Estimated by a model fitted to DFT

- wurtzite GaN, La substituting for Ga and a single Hf atom replacing Ga side by side: ML-HSE06 binding energy in the neutral charge state 0.12 eV